Within ML-DFT-r2SCAN, monoclinic Co2La2Mg3Si (Cm, monoclinic) is found to have an average sound velocity of 2.76 km/s. triclinic C3SbTeY5 (P1, triclinic) was studied in ML-DFT-r2SCAN, where its average sound velocity equals 3.39 km/s. Within ML-DFT-r2SCAN, monoclinic FO3SeY (P2_1/c, monoclinic) is found to have an average sound velocity of 3.38 km/s. Mg3SnZr (Pm-3m) was studied in ML-DFT-r2SCAN, where its average sound velocity equals 3.31 km/s. LaPt2Si2N (P2/m) was studied in ML-DFT-r2SCAN, where its average sound velocity equals 2.65 km/s. tetragonal CGe2Sc4 (I4/mmm, tetragonal) was studied in ML-DFT-r2SCAN, where its average sound velocity equals 4.47 km/s. Within ML-DFT-r2SCAN, cubic GeIr2Mg (Fm-3m, cubic) is found to have an average sound velocity of 2.61 km/s. Within ML-DFT-r2SCAN, orthorhombic Ba3Cu12EuP10 (Pmmn, orthorhombic) is found to have an average sound velocity of 3.10 km/s.